Surrogate-model predictions

Compound; Functional; Remark; Interface separation energy [J m-2]
YGe3(010) with a Mo2B(001) overlayer; ML-r2SCAN+rVV10; -; 4.67
Ca2AsI(10-11) with a Cd(0001) overlayer; ML-r2SCAN+rVV10; this method failed a lab check: work of separation; 0.52